Sn₂P₃ (space group P1) / ML-r2SCAN+rVV10, from the Fermi surface / average plasma frequency 1.48 eV
ZnₓCd₁₋ₓSe (x = 0.1875)/Al₀.₀₆₂₅Ga₀.₉₃₇₅As₀.₈₁₂₅P₀.₁₈₇₅ interface, strained to GaAs (110) / ML-HSE06 + SOC (remark: this method failed a lab check) / conduction band lineup (Al₀.₀₆₂₅Ga₀.₉₃₇₅As₀.₈₁₂₅P₀.₁₈₇₅ measured from Zn₀.₁₈₇₅Cd₀.₈₁₂₅Se) 0.56 eV